CaCu$_4$Ge$_2$ [P4$_2$/mnm, no. 136]
functional: ML-DFT-r2SCAN
localized surface plasmon resonance quality factor −ε$_1$/ε$_2$ at 633 nm: 0.38

LaAu$_2$Cu$_3$ [P6/mmm, no. 191]
functional: ML-DFT-r2SCAN
localized surface plasmon resonance quality factor −ε$_1$/ε$_2$ at 633 nm: 0.64

BaIn2Zn2 [P4/mbm]
functional: ML-DFT-r2SCAN
localized surface plasmon resonance quality factor −ε$_1$/ε$_2$ at 633 nm: 0.39

SrAu$_2$Si$_2$ [P4/nmm, no. 129]
functional: ML-DFT-r2SCAN
localized surface plasmon resonance quality factor −ε$_1$/ε$_2$ at 633 nm: 0.41

Ba$_2$Ag$_3$ZnSn$_4$ [I4, no. 79]
functional: ML-DFT-r2SCAN
localized surface plasmon resonance quality factor −ε$_1$/ε$_2$ at 633 nm: 0.11

CsZn3Au2 [#191]
functional: ML-DFT-r2SCAN
localized surface plasmon resonance quality factor −ε$_1$/ε$_2$ at 633 nm: 0.74

LaTi$_2$PdP [P4/nmm, no. 129]
functional: ML-DFT-r2SCAN
localized surface plasmon resonance quality factor −ε$_1$/ε$_2$ at 633 nm: 0.05

SrMo$_6$In$_6$ [Immm, no. 71]
functional: ML-DFT-r2SCAN
localized surface plasmon resonance quality factor −ε$_1$/ε$_2$ at 633 nm: 0.00

Ba2Mg2Al [C2/c]
functional: ML-DFT-r2SCAN
localized surface plasmon resonance quality factor −ε$_1$/ε$_2$ at 633 nm: 0.27

Ni$_3$Ir$_2$ [I4/mmm, no. 139]
functional: ML-DFT-r2SCAN
localized surface plasmon resonance quality factor −ε$_1$/ε$_2$ at 633 nm: 0.73

Sr$_3$Ag$_4$In$_2$Pd$_2$ [I$\bar{4}$m2, no. 119]
functional: ML-DFT-r2SCAN
localized surface plasmon resonance quality factor −ε$_1$/ε$_2$ at 633 nm: 1.00

GeIn$_4$ [P4/mmm, no. 123]
functional: ML-DFT-r2SCAN
localized surface plasmon resonance quality factor −ε$_1$/ε$_2$ at 633 nm: 1.67

BaAuIn$_5$ [P4/mmm, no. 123]
functional: ML-DFT-r2SCAN
localized surface plasmon resonance quality factor −ε$_1$/ε$_2$ at 633 nm: 0.96

BaLaW4 [Imm2]
functional: ML-DFT-r2SCAN
localized surface plasmon resonance quality factor −ε$_1$/ε$_2$ at 633 nm: 0.04

Hf$_3$In$_8$Ge$_6$Pt$_4$ [R3m, no. 160]
functional: ML-DFT-r2SCAN
localized surface plasmon resonance quality factor −ε$_1$/ε$_2$ at 633 nm: 0.06

TaMo$_4$Fe [P4/mmm, no. 123]
functional: ML-DFT-r2SCAN
localized surface plasmon resonance quality factor −ε$_1$/ε$_2$ at 633 nm: 0.06

Mg$_4$BPt$_2$ [R$\bar{3}$m, no. 166]
functional: ML-DFT-r2SCAN
localized surface plasmon resonance quality factor −ε$_1$/ε$_2$ at 633 nm: 0.25

Tm3NiAl3Si2 [P-62m]
functional: ML-r²SCAN+rVV10
localized surface plasmon resonance quality factor −ε$_1$/ε$_2$ at 633 nm: 0.00

ZnCu$_2$Ni$_2$Se [Pmmm, no. 47]
functional: ML-DFT-r2SCAN
localized surface plasmon resonance quality factor −ε$_1$/ε$_2$ at 633 nm: 0.20

MgNb$_3$Co$_2$ [P4/mmm, no. 123]
functional: ML-DFT-r2SCAN
localized surface plasmon resonance quality factor −ε$_1$/ε$_2$ at 633 nm: 0.04

KLaRh$_2$O$_6$ [Pmn2$_1$, no. 31]
functional: ML-DFT-r2SCAN
localized surface plasmon resonance quality factor −ε$_1$/ε$_2$ at 633 nm: 0.01

Y$_2$Ir$_2$Cu$_3$ [C2, no. 5]
functional: ML-DFT-r2SCAN
localized surface plasmon resonance quality factor −ε$_1$/ε$_2$ at 633 nm: 0.09

Mn$_6$FeZn [I4/mmm, no. 139]
functional: ML-DFT-r2SCAN
localized surface plasmon resonance quality factor −ε$_1$/ε$_2$ at 633 nm: 0.05

NRh3 [P-6m2]
functional: ML-DFT-r2SCAN
localized surface plasmon resonance quality factor −ε$_1$/ε$_2$ at 633 nm: 0.50